* Sm3MnGaS7 (space group C2/c), temperature: 300: ML-r2SCAN+rVV10 κL (avg., isotopically pure, 300 K, r2SCAN-BTE) 1.56 W/m-K
* La3Dy9WSeS19 (space group I-43m): ML-r2SCAN+rVV10 κL (avg., isotopically pure, 300 K, r2SCAN-BTE) 1.25 W/m-K
* C₁₆H₁₀N₂OS (space group P1̄), temperature: 300: ML-r²SCAN κL (avg., isotopically pure, 300 K, r2SCAN-BTE) 1.68 W/m-K
* LiAgSn₂Si₃As₆ (space group I222), temperature: 300: ML-r2SCAN+rVV10 κL (avg., isotopically pure, 300 K, r2SCAN-BTE) 1.53 W/m-K